zirconium copper rhodium iodide (Zr₆Cu₂RhI₆) in P6₃/mmc, no. 194; ML-DFT-HSE06; predicted VBM–CBM gap 0.00 eV